Properties predicted by machine learning for real and hypothetical materials (not first-principles results):

crystal, symmetry, theory, states at the Fermi level [per eV per atom]
Pd2Ir3Hf, P4/mmm, ML-r2SCAN, 0.8
Ru4La7Ge13, P4/m, ML-r2SCAN, 0.50
Al3LaIr, C2/m, ML-r2SCAN, 0.45
Sc3Ir2Ga3, P-62m, ML-r2SCAN, 0.52
Ga2Pd2Y, I4/mmm, ML-r2SCAN, 0.58
Ga5Pt3Y2, P-4m2, ML-r2SCAN, 0.42
Ga4Mn4Ba5, I4/m, ML-r2SCAN, 0.61
Au2LaCa, Amm2, ML-r2SCAN, 0.70
Zn7Sr3Si4, C2/m, ML-r2SCAN, 0.23
YMn2GeP, I4mm, ML-r2SCAN, 0.46
In6Pd6Y, Immm, ML-r2SCAN, 0.49
Au7RhPt6Fe4Cr3, I4/mmm, ML-r2SCAN, 0.51
ZrInAl2, P4/mmm, ML-r2SCAN, 0.43
CaTi2Ga, P2/m, ML-r2SCAN, 0.52
Pa8MgLa3, R3m, ML-r2SCAN, 1.5
RhPd2S2, Ibam, ML-r2SCAN, 0.40
PtCa6P2, P-62m, ML-r2SCAN, 0.46
SmPt3Cu2, P6/mmm, ML-r2SCAN, 0.47
La2NiGe3Zn4, Pm, ML-r2SCAN, 0.29
InTi5Sb3, P63/mcm, ML-r2SCAN, 0.52
Ag8As8Rh3Au3, P-3m1, ML-r2SCAN+rVV10, 0.35
MgLaSr2, I4/mmm, ML-r2SCAN, 0.8
MgSc4C2Se, P-6m2, ML-r2SCAN, 0.31
VPdMo2, P4/mmm, ML-r2SCAN, 0.7
BaSrMg3Si4Rh7, R3m, ML-r2SCAN+rVV10, 0.36
Sr2RhPt3Si4, Cmc21, ML-r2SCAN, 0.40
Pd3Ni42Cu7CoAl27, P21/m, ML-r2SCAN, 0.42
AgPd8Mg2, C2/m, ML-r2SCAN, 0.63
Zn2Au4AgBa, P-3m1, ML-r2SCAN, 0.31
La2Cu3SiAl4, P-4m2, ML-r2SCAN, 0.41
Rh3Ga3Mn10Ca2, Fm-3m, ML-r2SCAN, 0.46
ScPt3Si5, C2/c, ML-r2SCAN, 0.24